Estimates, from a fitted model

For each compound: ML-estimated Debye temperature [kelvin]; ML-estimated volume modulus [GPa]; ML-estimated volume per atom [Å³ per atom]
SrMn₃ = 259 43.2 21.1
Ba₂S₃(PO)₂ = 230 30.7 23.5
Tm₀.₁₉₂Tb₀.₇₆₈Te = 181 61 28.8
Tb2SnO2 = 252 75 19.55
YGe₃ (Pm3̄m) = 303 76 19.65
HfZn₂Sb₂ (P3̄m1) = 225 60 23.5
La₃HfAs₅ = 263 82 23.8
Rb₂Nb₂As₂S₁₁ = 203 18.3 25.7
SrAgNi4 = 322 110 15.59
Ba₃NiRhO₆ = 293 107 15.25
YTi2Pb = 250 79 21.9
Ag₀.₈Ir₀.₂ = 227 133 16.39
YbNi₃B₂ = 405 193 10.86
Al2CrPd5 = 305 163 14.48
Ge₂Ru = 444 169 15.29
LiTeSnS = 192 32.2 25.2
W3GaC2 = 410 289 12.18
Rb2RhAs2 = 164 23.2 30.0
TbTlCo = 220 78 20.7
Ag4Si4Tm3 = 331 103 18.50
LaNi₂P₁.₂Ge₀.₈ = 380 119 16.19
LuNCu4 = 294 140 12.92
LaCo4As12 = 405 120 17.16
Ru₆Ni₆C = 436 277 11.77